# Machine-learning estimates for known or invented materials (not simulated directly)

Calculations on Ba₄CoMg₄Ru₃Si₄ (No. 12) with ML-r2SCAN yield a states at Fermi level of 0.476 per eV per atom.
With ML-r2SCAN, we obtain for ReAg4Os3F24 (R-3) a hydrostatic bulk modulus of 20 GPa.
Calculations on titanium tantalum molybdenum carbide (Ti₂TaMoC₄) (No. 119) with ML-r2SCAN yield a reflectance (650 nm) of 44.6 %.
With ML-r2SCAN, we obtain for Mg5W3 (P63/mcm) a resistivity times mean free path along best axis of 16.7 ×10⁻¹⁶ Ω m².
Calculations on yttrium zirconium sulfide (Y₂ZrS₅) (No. 62) with ML-r2SCAN yield an elastic constant (C33) of 157 GPa.
With ML-r2SCAN, we obtain for uranium titanium silver carbide (U₂Ti₃AgC₃) (No. 59) a universal anisotropy index of 0.42.
Calculations on Ba₂O₁₁P₆ (No. 1) with ML-r2SCAN yield an elastic constant (C33) of 51 GPa.
Calculations on copper tin germanide (Cu₄SnGe) (No. 63) with ML-r2SCAN yield a states at Fermi level of 0.306 per eV per atom.